Estimates from a network trained on simulations for known or invented materials.

With ML-r2SCAN, we obtain for KTlMo₂O₈ (space group #164) a me* of 5.0 m_0. Calculations on CdSe0.375Te0.625/CdTe on GaSb(001) with ML-HSE06+SOC (remark: this method failed a lab check) yield a conduction band offset ΔEc (positive if lower in the first layer) of 0.40 eV.